# Values estimated by a neural network for possibly hypothetical materials (not simulated directly)

Sr2Cu2HfS5 [C2/m] | ML-r2SCAN | maximum phonon frequency 342 cm-1